ML estimates.

ML-r2SCAN+rVV10 run on C3H10NO5P (space group P21/c) finished: hole mass = 14.1 m_e
ML-DFT-r2SCAN run on Li5TcN4(001) slab (space group #59) finished: ionization energy = 4.29 eV
ML-r2SCAN+rVV10 with HSE06 band edges run on In(101) on bixbyite-type Y2O3(110) finished: electron barrier = 1.92 eV
ML-DFT-r2SCAN run on ZrScAl2Ni2Pt2 (space group P21/m), (001) surface finished: surface energy = 1.71 J/m2